According to ML-r²SCAN, glassy Ta0.53Al0.25Ga0.22Ox (remark: a learned potential made the glass) has a zero-frequency dielectric constant of 13.1.

At the ML-r2SCAN+rVV10 with HSE06 band edges level, the CdZnTe2(100) [zincblende (110)]/GeSb2Te4(0001) interface shows a valence band discontinuity ΔE_v (positive if higher in CdZnTe2) of -0.52 eV.

According to ML-r²SCAN, Ta3Nb3SbAsS6 (P21/m) has a plasma frequency of 2.25 eV.

According to ML-r2SCAN+rVV10, ordered Cd0.75Hg0.25Te (R3m, #160) (remark: without LO-TO splitting) has a highest-frequency Γ mode without LO–TO splitting of 157 cm-1.

At the ML-r2SCAN+rVV10 level, BiCu3O4 (P3_121, #152) shows an estimated electronic band gap of 0.15 eV.

According to ML-r2SCAN+rVV10, the (110) facet of CdSb2O4 (P4_2/mbc, #135) has a VBM depth below vacuum of 6.27 eV.

According to ML-r2SCAN+rVV10, glassy Si-Nb-O-N (cation ratio Si:Nb = 85:15, N/(N+O) = 0.49) (remark: a learned potential made the glass) has a formation energy of -1.92 eV atom⁻¹.

According to ML-r²SCAN, the (10-11) facet of Li2Mg5Ti5Ru12 (P3m1, #156) has a WF of 3.75 eV.

At the ML-HSE06 level, BiCuPbO6 (P2/c) shows an electronic dielectric constant of 6.89.

At the ML-HSE06 level, V_Mg in Mg3WO6 (I4/mmm, #139) (remark: further charges may be stable) shows an acceptor ionization energy (0/1−) of 1.16 eV.

At the ML-r2SCAN+rVV10 with HSE06 band edges level, SnO monolayer supported on Ti3C2Cl2 (remark: this method failed a lab check) shows a φ_Bn of 2.50 eV.

At the ML-r2SCAN+U level, rubidium manganese fluoride (RbMnF3) (Pm-3m, #221) (remark: without LO-TO splitting) shows a highest-frequency Γ mode without LO–TO splitting of 370 cm-1.

According to ML-r²SCAN, CaGe9Ta3 (C2/m, #12) has a plasma frequency of 3.05 eV.

At the ML-r2SCAN+rVV10 with HSE06 band edges level, Pm-3m CuAu3(110) on C2/m In2Ge2O7(110) (remark: this method failed a lab check) shows a φ_Bn of 0.44 eV.

According to ML-r2SCAN+rVV10, Ag2GeTe4 (I4/mmm, #139) has a shear modulus of elasticity of 18.9 GPa.

According to ML-r²SCAN, Ca2IrCo3As4 (P3m1, #156) has a plasma frequency of 3.05 eV.

According to ML-r²SCAN, LuAsO4 (I41/amd) (temperature: 300) has an isotope-pure κ_ph at T = 300 K, averaged over directions (BTE, r2SCAN) of 11.1 W/m-K.

At the ML-r²SCAN level, FrCa2Mo2ReO12 (P2/c) shows an enthalpy of formation of -2.46 eV atom⁻¹.

At the ML-r²SCAN level, Ag5(AsO4)Te (P4/nmm, #129) shows a shear modulus of elasticity of 18.8 GPa.

At the ML-r²SCAN level, Y2Ni2GeOs4Pb (C2/m) shows a ρ(300 K) of 95 μΩ·cm.

According to ML-r2SCAN+rVV10, glassy Y-P-O-N (cation ratio Y:P = 62:38, N/(N+O) = 0.11) (remark: a learned potential made the glass) has a density (d) of 4.38 g/cm³.

At the ML-r²SCAN level, neutral V_O in H6C8IBrO4 (P2_1/c, #14) (oxygen chemical potential at its upper limit) shows an E_form of 2.06 eV.

According to ML-r2SCAN+rVV10, glassy Sn–Ge–As–Se (14 at.% Sn, 12 at.% Ge, 15 at.% As and 59 at.% Se) (remark: a learned potential made the glass) has a formation energy of -0.19 eV atom⁻¹.

At the ML-r2SCAN+rVV10 level, amorphous Si60Hf23Ti17 oxide (remark: a learned potential made the glass) shows a Young's modulus E of 76 GPa.